# Surrogate-model predictions for possibly hypothetical materials (not simulated directly)

We ran ML-r²SCAN on IInCuAg [P3m1] and found that its shear modulus is 10.5 GPa.
We ran ML-r²SCAN on a neutral C vacancy defect (VC) in rhombohedral Th₂GeC [R-3m, rhombohedral] (C-rich chemical potentials) and found that its formation energy is 1.31 eV.
When S in dilute solid solution in tetragonal tin (Sn) [I4₁/amd, tetragonal] is calculated with ML-r²SCAN, the heat of solution from its element is 0.02 eV.
When monoclinic SrCuTaN₃ (strontium copper tantalum nitride) [Cc, monoclinic] is calculated with ML-HSE06, the static dielectric constant is 13.0.
We ran ML-r²SCAN on rhombohedral intermetallic CaZrZn₁₇ [R3m, rhombohedral] (remark: without LO-TO splitting) and found that its highest zone-center phonon frequency is 262 cm-1.
When monoclinic V₂PN₃O₃ [C2/m, monoclinic] is calculated with ML-r²SCAN (remark: without LO-TO splitting), the highest zone-center phonon frequency is 1169 cm-1.
When β-Ga₂O₃/β-Ga₀.₇₅Al₁.₂₅O₃ on β-Ga₂O₃(−201) is calculated with an ML model of a dielectric-dependent hybrid + spin-orbit coupling (remark: this method failed a lab check), the hole barrier from the first layer into the second is 0.27 eV.
We ran ML-r²SCAN on the (051) surface of Mg2C3 [Pnnm] and found that its ionization energy is 3.89 eV.
We ran ML-r2SCAN+rVV10 on amorphous Ti₅₃Sb₂₈Se₁₉ (at.%) (remark: a learned potential made the glass) and found that its Young's modulus is 74 GPa.
We ran ML-r2SCAN+rVV10 on orthorhombic Sn₇Sb₂₄Pb [Pmm2, orthorhombic] and found that its formation energy is 0.03 eV/atom.
When 1L MoSe₂ supported on Pt₃Sn(111) is calculated with ML-r2SCAN+rVV10 with HSE06 band edges (remark: this method failed a lab check), the electron barrier is 0.82 eV.
When the (11-21) surface of trigonal Os₂IrSe₆ (osmium iridium selenide) [P321, trigonal] is calculated with ML-BEEF-vdW, on RPBE's structures, the adsorption energy of H by BEEF-vdW is -0.43 eV.
We ran ML-r²SCAN on tetragonal Rh₅Y₂GeN₂ [P4/mbm, tetragonal] and found that its formation energy is -0.83 eV/atom.
We ran ML-r2SCAN+rVV10 on monolayer MoS2 on PdBi2 and found that its unrelaxed work of separation is 0.37 J/m².
We ran ML-r²SCAN on hexagonal intermetallic SrPtGa [P-62m, hexagonal] and found that its phonon-limited resistivity at 300 K is 41.1 μΩ cm.
When the (121) surface of orthorhombic Cr₃Se₂S [Immm, orthorhombic] is calculated with ML-r²SCAN, the surface energy is 0.57 J/m2.
When the (001) surface of CoNi2Cu [P4/mmm] is calculated with ML-RPBE, the adsorption energy of COOH by RPBE is -0.60 eV.
When the (010) surface of orthorhombic cesium octahydrotriborate (CsB₃H₈) [Cmcm, orthorhombic] (from the bulk band edges) is calculated with ML-r²SCAN, the ionization energy is 7.12 eV.
We ran ML-r²SCAN on triclinic Cu₂La₂Se₃S [P-1, triclinic] and found that its bulk modulus is 66 GPa.
When triclinic Pt₂Nd₂NaCs₃O₁₅ [P1, triclinic] is calculated with ML-r2SCAN and r2SCAN+rVV10, the static dielectric constant is 9.6.
When orthorhombic SmO₂H₂Cl [Pnma, orthorhombic] is calculated with ML-HSE06+D3, the formation energy is -2.26 eV/atom.
We ran ML-r2SCAN with HSE06's shift on amorphous Hf₀.₃₉Zr₀.₃₈Si₀.₂₃O₁.₂₄N₀.₅₁ (remark: a learned potential made the glass; this method failed a lab check) and found that its estimated Tauc gap is 3.73 eV.
We ran ML-r²SCAN on orthorhombic intermetallic ZrPd₆In₅ [Immm, orthorhombic] and found that its plasma frequency is 4.11 eV.
When a neutral Zn vacancy in ZnS [F-43m] (Zn-rich) is calculated with ML-r²SCAN, the formation energy is 4.70 eV.
We ran ML-r²SCAN on the (100) surface of orthorhombic AgInBr₂Cl₂ [Cmmm, orthorhombic] and found that its ionization energy is 6.62 eV.
We ran ML-r²SCAN on the (01-11) surface of Pd3ZnPb4 [P-3m1] and found that its work function is 4.06 eV.
When CdSe(10-10) [P6₃mc] covered by Au(100) [Fm-3m] is calculated with ML-r2SCAN+rVV10 with HSE06 band edges (remark: this method failed a lab check), the electron barrier is 0.34 eV.
When the (001) surface of triclinic Cr₁₅O₁₆ (chromium oxide) [P-1, triclinic] is calculated with ML-r2SCAN+U+rVV10, the ionization energy is 4.24 eV.
We ran ML-PBEsol on FeNi5Ge3 [P63/mcm] and found that its phonon-limited resistivity at 300 K is 45.9 μΩ cm.
We ran ML-HSE06 + spin-orbit coupling on Ga₀.₁₈₇₅In₀.₈₁₂₅As/Ga₀.₇₅In₀.₂₅As on InAs₀.₆₂₅P₀.₃₇₅(110) (remark: this method failed a lab check) and found that its hole barrier from the first layer into the second is -0.14 eV.
We ran ML-r2SCAN with HSE06 band edges on Mg on Cu's site in SrCuSbOSe2 [P21/m] (in the growth that favours it most) (remark: further charges may be stable) and found that its formation energy with Fermi level in mid gap is 1.88 eV.
We ran ML-r2SCAN+rVV10 on a neutral Te vacancy defect (VTe) in monoclinic AgZnAlTe₃ (silver zinc aluminum telluride) [Cm, monoclinic] (Te-rich chemical potentials) and found that its formation energy is 2.22 eV.